Estimates from a network trained on simulations for possibly hypothetical materials.

| Formula | Space group | Theory | m_e* [m₀] |
|---|---|---|---|
| Ba3TlBi4Cl5O7 | Cmm2 | ML-r²SCAN+rVV10 | 0.59 |
| orthorhombic Sn2Ho2O7 | Pnma | ML-r2SCAN | 0.37 |